SrCu2V2O8 (space group I4cm) | ML-DFT (r2SCAN) | vibrational Helmholtz free energy at 100 K: 67.3 meV atom⁻¹
Sr$_2$Tl$_3$C$_6$O$_6$P$_6$F (space group P6$_3$/m) | ML-DFT (r2SCAN) | vibrational Helmholtz free energy at 100 K: 75.5 meV atom⁻¹
BeSrBaP$_2$ (space group Cmc2$_1$) | ML-r2SCAN+rVV10 | vibrational Helmholtz free energy at 100 K: 35.9 meV atom⁻¹
Al$_2$ZnTe$_3$S (space group P1) | ML-r2SCAN+rVV10 | vibrational Helmholtz free energy at 100 K: 28.6 meV atom⁻¹